| Crystal | Method | Interface energy [J m-2] |
|---|---|---|
| InAlAs$_2$(110)–TiH$_2$ interface | ML-r2SCAN meta-GGA | 1.1 |
| BP(001)–Hf interface | ML-r2SCAN meta-GGA | -0.1 |
| 6H-SiC(0001)–PtGe interface | ML-r2SCAN meta-GGA | 1.2 |
| F-terminated diamond(111)–Hf$_2$Cu interface | ML-r2SCAN meta-GGA | -4.1 |
| AlGaSb$_2$(001)–ScZn interface | ML-r2SCAN meta-GGA | -0.1 |
| ZnO(0001)–Nb$_4$N$_5$ interface | ML-r2SCAN meta-GGA | -0.9 |
| ZnSe(110)–K interface | ML-r2SCAN meta-GGA | -1.9 |
| InGaAs$_2$(110)–ZrPd$_3$ interface | ML-r2SCAN meta-GGA | 0.9 |
| GaP(001)–ReSi interface | ML-r2SCAN meta-GGA | 1.5 |
| YRh on Si(110), with segregated O | ML-r2SCAN meta-GGA | -1.5 |
| Si(110)–W$_5$Si$_3$ interface | ML-r2SCAN meta-GGA | 1.4 |
| AlN(0001)–NbSn$_2$ interface | ML-r2SCAN meta-GGA | 2.0 |